Estimated by a model fitted to DFT

1. MgPd(110)/PtGe(101) interface: estimated r2SCAN+rVV10 ideal work of separation 2.46 J m⁻²
2. Re(10-10)/TlBiS2(10-14) interface: estimated r2SCAN+rVV10 (remark: this method failed a lab check: work of separation) ideal work of separation 2.42 J m⁻²